Surrogate-model predictions for real and hypothetical materials

ML-r²SCAN+rVV10 run on single-layer PtS2/IrTe2 interface finished: work of adhesion W_adh for rigid separation = 0.3 J m⁻²